Rough figures, taken from calculations and perturbed at random

Compound, Symmetry, Case, Functional, Remark, Result
silicon, -, S substituting for Si paired with a Si vacancy, approximate HSE06, -, charge transition level (0/-1) below the conduction band minimum -0.09 eV
wurtzite ZnO, P63mc, Ga on Zn's site next to N on O's site, approximate HSE06, -, CBM-referenced depth of ε(+1/0) 2.12 eV
B1 MgO, -, substitutional Na on the Mg sublattice, approximate HSE06, -, 0/-1 thermodynamic level below the CBM 6.21 eV
monoclinic HfO2, -, F_O-Sr_Hf complex, approximate HSE06, the host may rearrange around F_O–Sr_Hf(+2); a lower state of F_O–Sr_Hf(+2) may be missing; the host may rearrange around F_O–Sr_Hf(+1), +2/+1 transition level relative to the CBM (downward) 5.89 eV